Surrogate-model predictions

According to ML-estimated r2SCAN+rVV10, cubic NiAl(110)/tetragonal W2B(211) has a work of separation (WoS) of 4.33 J m⁻².
According to ML-estimated r2SCAN+rVV10, SiO2(001) [P4_12_12]/orthorhombic AlGaN2(010) [wurtzite (10-10)] has a work of separation (WoS) of 1.56 J m⁻².
According to ML-estimated r2SCAN+rVV10, orthorhombic Pt2Ge3(100)/orthorhombic PtGe(001) has a work of separation (WoS) of 2.33 J m⁻².
At the ML-estimated r2SCAN+rVV10 level, tetragonal CuAl2(110)/cubic AlAs(110) (remark: this method failed a lab check: work of separation) shows a work of separation (WoS) of 1.15 J m⁻².